Estimates, from a fitted model

Columns: ML-estimated formation enthalpy [eV/atom]; ML-estimated hardness [gigapascals]; ML-estimated volume per atom [Å³]
Ce3Rh11: -0.54 2.62 16.47
LaPBr6: -1.3 0.90 32.6
Na4CdBr6: -1.6 0.366 28.1
YbGe5: -0.28 3.26 20.2
AgSb2: 0.01 2.05 25.3
Immm Rh2N2: 0.09 13.4 10.16
Na3GaN2: -0.33 4.22 14.41
CuNi2Mo: -0.01 3.95 12.15
AuLi3Te2: -0.8 1.35 21.8
BaCsI3: -2.0 0.364 48.2
Cs3Bi2Br6Cl3: -1.5 0.53 36.9
BaZnSe2O6: -1.7 2.90 16.35
Te6F2O11: -1.3 3.64 14.97
Mo5S3: -0.47 6.1 15.75
Fe5Ge2F21: -2.6 3.27 12.97
AlBr6C5: -0.18 1.34 25.8
Fe2AsHO5: -1.5 4.49 11.49
P2/c TmSbO4: -2.7 6.4 12.28
CuO3: -0.17 3.96 11.78
I4/mmm YN2: -1.1 11.4 12.13
Gd2BaGe3O10: -2.8 6.0 14.40
VCl5: -1.1 0.98 26.2
TlCu: 0.09 1.48 19.33
MnAu5: -0.10 1.73 16.80
Ce6Y4Sc: -0.07 0.61 32.5
Br3N: 0.20 0.56 29.6
Sb3Mo5: -0.07 6.7 18.30
Nb2PCr3: -0.43 13.9 13.59
Mn3Ta12S11: -0.9 6.3 17.82
La3Mg: -0.10 0.76 33.7
Rb3CaFeF8: -3.2 2.03 16.61
LiAl3AsBr9Cl6: -1.2 0.98 31.2